Read every value below as a machine-learned estimate of what the stated method would give, not as a calculation or measurement. Some random noise has been added.

For a cluster of one Bi and one Be substituted next to a vacancy in diamond-cubic Ge (Fd-3m), the cluster binding energy (isolated neutral vacancy and dopants minus the neutral cluster) at the estimated HSE06 level of theory is 2.52 eV.
Property: sequential binding energy (energy with which the preformed neutral cluster holds one further neutral interstitial); system: manganese at an interstitial site held at a dopant-vacancy complex of composition Sn3V in diamond-cubic germanium; estimated HSE06 value: 2.2 eV.
Within the estimated HSE06 approximation, the binding energy Eb (neutral pair from neutral constituents, isolated defects minus complex) for a Co–Te defect pair (CoGe–TeGe) in germanium takes the value 2.12 eV.
Property: neutral-interstitial binding energy; system: the complex formed when interstitial tantalum joins a cluster of one Be substituted next to a vacancy in germanium (Ge); estimated HSE06 value: 3.23 eV.
This section concerns an extra platinum atom between lattice sites bound to a dopant-vacancy complex of composition Te3V in Si, whose capture energy (drop in energy on adding one neutral interstitial to the neutral cluster) in estimated HSE06 is about 1.4 eV.
Density functional theory with estimated HSE06 puts the association energy for neutral pair from neutral constituents (positive if bound) for the Ga–La complex (Ga_{Si}–La_{Ge}) in zinc-blende SiGe (an ordered alloy) at about 0.8 eV.
Here the pairing energy for neutral defects (positive means attraction) for a selenium–gold defect pair (Se_{Ge}–Au_{i}) in diamond-cubic Ge (Fd-3m) is given by estimated HSE06 as about 1.5 eV.
We report the estimated HSE06 association energy (neutral defects, energy cost of separating the pair) for a complex of a substitutional Sn atom and the O interstitial in diamond-cubic Ge as about 0.0 eV.
The estimated HSE06 number for the binding energy of the added interstitial of the complex formed when the Hf_i defect joins the Al3V complex in diamond-cubic Ge (Fd-3m) (remark: all defects neutral) is 1.81 eV.
